Estimates, from a fitted model

Re: ML-estimated phononic thermal conductivity of K$_{3}$Cr$_{3}$PbSe$_{7}$
It's 2.13 W m⁻¹ K⁻¹.
Re: ML-estimated phononic thermal conductivity of Os$_{7}$Ge (Pm-3)
It's 23.7 W m⁻¹ K⁻¹.
Re: ML-estimated phononic thermal conductivity of Fe$_{3}$InSi$_{3}$
It's 2.02 W m⁻¹ K⁻¹.